Estimates, from a fitted model

Assume the ML-estimated Debye θ of Au2HfGe is 219 K.
fwiw the ML-estimated Debye temperature of EuCo3As4O12 is 416 K
Yes — the room-temperature ML-estimated Debye temperature Θ_D of Be13Y (Fm-3c) is 1086 K.
We note that NaZnP0.98As0.02 has an ML-estimated Debye temperature Θ_D of 330 kelvins.
The standard ML-estimated Debye temperature Θ_D of PtOs5Zr2 is 320 kelvin.
- NbTiTaMg: ML-estimated Debye temperature ~ 308 K
fwiw the ML-estimated Debye characteristic temperature of SrCe1.79Nd0.05As2 is 160 K
// Bi2Zr4Nd4O17: ML-estimated Debye temperature is 422 kelvins
Exercise 4. Use the fact that the ML-estimated Debye temperature of Al0.59Co1.41 is 460 kelvins.
The ML-estimated Debye θ of CsSiSN at room temperature is 200 kelvin.
CeAs2Ni3 (C2/m) is associated with an ML-estimated Debye θ of 523 K.
Note that the room-temperature ML-estimated Debye θ of AlPd2Ti is 258 K.
Importantly, the ML-estimated Debye characteristic temperature of Pb2Eu is 120 kelvins.